ML estimates (not first-principles results):

Calculations on ordered Sr2Sn0.5Si0.5(0001) surface (No. 166) with an ML model of the study of adsorption in HSE06 (starting from r²SCAN's structures) yield a H adsorption energy (HSE06) of 0.1 eV. With ML-HSE06 hybrid DFT, we obtain for a (10-3)-oriented surface of Mg(HSeO3)2 (magnesium hydrogen selenite) (No. 14) (from the bulk band edges) an ionization energy of 8.0 eV. With an ML model of a dielectric-dependent hybrid + SOC, we obtain for the AgTaO3/Sr0.5Pb0.5Hf0.25Ti0.75O3 interface, strained to SrSnO3 (001) (remark: this method failed a lab check) a conduction band lineup (Sr0.5Pb0.5Hf0.25Ti0.75O3 measured from AgTaO3) of -0.2 eV. Calculations on orthorhombic Cd2GeAs4(001) deposited on tetragonal Pb2ZrTiO6(110) [perovskite (100)] with ML-r²SCAN+rVV10 with HSE06 band edges yield a valence band lineup (Cd2GeAs4 measured from Pb2ZrTiO6) of 1.3 eV.